ML estimates for real and hypothetical materials

With ML-r²SCAN+rVV10 with HSE06 band edges, we obtain for HoAs (100) (Fm$\bar{3}$m) on Li$_2$Se (111) (Fm$\bar{3}$m) (remark: this method failed a lab check; 4f levels left out) an electron barrier of 1.90 eV.